Machine-learning estimates, not calculations

zinc-blende InP (F-43m), Mg on In's site next to interstitial C by surrogate HSE06 -> binding energy (positive if they attract) (Mg_In(-1) + C_i(+1) → Mg_In–C_i(0)) 0.82 eV